Estimates, from a fitted model

# ML-estimated forbidden gap [eV]; ML-estimated modulus of compression [GPa]
TlBi<sub>0.3</sub>In<sub>0.7</sub>S<sub>2</sub> = 1.6 38.7
Ag2 Hg1 S4 Sn1 = 1.4 49.3
Lu0.6Tb0.4VO4 = 3.6 136
Hf2 K2 Pd1 S6 = 1.6 35.6
CsYbZn<sub>0.9</sub>Cd<sub>0.1</sub>S<sub>3</sub> = 2.7 32.7
Ag2 As1 Cs1 O4 = 2.6 50
PtBi<sub>1.9</sub>Sb<sub>0.1</sub>Se<sub>4</sub> = 0.54 41.8
K5Mg2Ga2Sb5 = 0.8 23.3